Calculated results with some random noise added

approximate HSE06 gives the first-neighbour pair formed by one Ti atom in place of a host Hf atom and a single Hf vacancy in baddeleyite-type HfO2 (remark: the host may rearrange around Ti_Hf–v_Hf(-1); the host may rearrange around Ti_Hf–v_Hf(-2); Ti_Hf–v_Hf can rearrange into a lower defect) a ε(-1/-2) − E_V of 2.06 eV.
approximate HSE06 gives sulfur replacing an oxygen atom beside aluminum at a silicon site in low quartz (SiO2) (remark: Al_Si–S_O(+3) may not be converged; S_O(+2) may not be converged; the host may rearrange around S_O(+2)) a binding energy (attraction positive) for Al_Si(+1) + S_O(+2) → Al_Si–S_O(+3) of 4.58 eV.
approximate HSE06 predicts that C on Ga's site next to C on N's site in wurtzite GaN [P63mc] (remark: the host may rearrange around C_Ga–C_N(+3)) has a transition level above valence band (+3/+1) of 0.92 eV.
approximate HSE06 predicts that vacancy-assisted F on O sites (with V_O), q = +3 in Al2O3 (θ-phase) (remark: The guest and the vacancy have formal charges of one sign, so they may repel, and be kept together only by the definition) has a migration energy (along [0 1 0]) of 2.47 eV.
approximate HSE06 predicts that Al on C's site next to B on C's site in diamond has a charge-neutral pair binding energy of 2.67 eV.
approximate HSE06 gives Ta on the Hf sublattice paired with Sc at a site normally held by Hf at nearest-neighbour distance in HfZrO4 [Pc] (an ordered alloy) a binding energy (attraction positive) for Sc_Hf(0) + Ta_Hf(+1) → Sc_Hf–Ta_Hf(+1) of 0 eV.
approximate HSE06 predicts that Ti on Si's site next to interstitial H in 4H-SiC has a binding energy (positive if they attract) (between neutral defects) of 0.83 eV.
approximate HSE06 gives an O interstitial beside an O atom at an interstitial site in cubic In2O3 a E(0/-2) − E_VBM of 2.74 eV.